## barium dimolybdate (space group P21/c)
ML-DFT-HSE06 results
real part of the refractive index: 1.85

## nickel zinc indium oxide NiZnIn2O6 (space group Ima2)
ML-r2SCAN+U and PBEsol+U results
real part of the refractive index: 3.03

## NaMnPaS4 (space group Imma)
ML-DFT-r2SCAN results
real part of the refractive index: 2.42

## ordered BeZn0.6Cd0.4S2 (space group I-42d)
ML-DFT-HSE06 results
real part of the refractive index: 2.25

## rubidium barium niobium oxide RbBa3NbO6 (space group R-3c)
ML-DFT-HSE06 results
real part of the refractive index: 1.94

## Ag1 B1 S2 (space group P-4m2)
ML-DFT-HSE06 results
real part of the refractive index: 2.50

## calcium lutetium selenide Ca2Lu2Se5 (space group Ima2)
ML-r2SCAN+U and HSE06 results
real part of the refractive index: 2.36

## Am2 O6 S1 (space group P-421m)
ML-DFT-HSE06 results
real part of the refractive index: 1.92

## Ca1 Cu1 O12 S2 Sn2 (space group P2/c)
ML-DFT-r2SCAN results
real part of the refractive index: 1.82

## Mg5 N2 S2 (space group C2/m)
ML-DFT-r2SCAN results
real part of the refractive index: 2.20

## ytterbium barium oxide Yb2BaO4 (space group Pbam)
ML-DFT-r2SCAN results
real part of the refractive index: 2.10

## Fr2Ca2(SO4)3 (space group P213)
ML-HSE06, of the electrons alone, at long wavelengths results
real part of the refractive index: 1.557

## lithium gallate (space group P63/mmc)
ML-r2SCANh, of the electrons alone, at long wavelengths results
real part of the refractive index: 1.85

## Ca2MoWO6 (space group P21/c)
ML-r2SCAN+U and HSE06 results
real part of the refractive index: 2.35

## S1 Te1 Tl1 Y1 (space group Pmn21)
ML-r2SCAN and r2SCAN+rVV10 results
real part of the refractive index: 2.92

## barium orthotellurate (space group Cmc21)
ML-DFT-HSE06 results
real part of the refractive index: 1.84

## lithium manganese nitride Li5MnN4 (space group Pmmn)
ML-r2SCANh, of the electrons alone, at long wavelengths results
real part of the refractive index: 2.32

## F1 Ho1 O3 Se1 (space group P21/m)
ML-DFT-r2SCAN results
real part of the refractive index: 1.69

## Ge1 O4 Sc2 (space group Fd-3m)
ML-DFT-HSE06 results
real part of the refractive index: 2.16

## Sr3BaTe4 (space group P-43m)
ML-r2SCAN, of the electrons alone, at long wavelengths results
real part of the refractive index: 2.10

## calcium magnesium oxide (space group Pnma)
ML-DFT-HSE06 results
real part of the refractive index: 1.79

## tellurium monoxide (space group Pmn21)
ML-DFT-HSE06 results
real part of the refractive index: 2.46

## uranyl divanadate (space group P21/c)
ML-DFT-HSE06 results
real part of the refractive index: 1.90

## Ge1 N4 Y2 Zn1 (space group I-42m)
ML-DFT-HSE06 results
real part of the refractive index: 2.46